| compound | functional | remark | formation energy per atom [eV per atom] |
|---|---|---|---|
| Si₀.₆₃Y₀.₃₇O₁.₃₆₅N₀.₃ glass | ML-r²SCAN | a learned potential made the glass | -2.88 |
| Sb₂₃Se₂₄S₅₃ glass (at.%) | ML-r²SCAN+D3 | a learned potential made the glass | -0.03 |
| Ga₂₃Se₇₇ glass (at.%) | ML-r²SCAN+D3 | a learned potential made the glass | -0.26 |
| (La₂O₃)₀.₆₃(Sc₂O₃)₀.₂₂₂(SiO₂)₀.₁₄₈ glass | ML-r²SCAN | a learned potential made the glass | -3.46 |